Surrogate-model predictions

crystal	space group	system	theory	remark	result
3C-SiC	-	Lu at a site normally held by Si next to Pt on the Si sublattice	ML-HSE06	shallow levels aren't counted	-1/-2 charge-state transition energy above the VBM 1.62 eV
HfO2	Pca21	Al in place of one Hf atom paired with B replacing a Hf atom	ML-HSE06	shallow levels aren't counted	(-2/-4) level measured from the valence band maximum 5.56 eV